Machine-learning estimates, not calculations

Crystal; Method; Remark; Ideal work of separation [J/m2]
Pm-3m PrCd(110) on F-43m TmNiSb(110); ML-estimated r2SCAN+rVV10; this method failed a lab check: work of separation; 1.99
Au(111) (Fm-3m)/CoGa(110) (Pm-3m); ML-estimated r2SCAN+rVV10; -; 2.46
Rh(111) (Fm-3m)/KHoS2(0001) (R-3m); ML-estimated r2SCAN+rVV10; this method failed a lab check: work of separation; 0.44
Im-3m W(111) on P-3m1 ThCu2P2(10-11); ML-estimated r2SCAN+rVV10; this method failed a lab check: work of separation; 2.9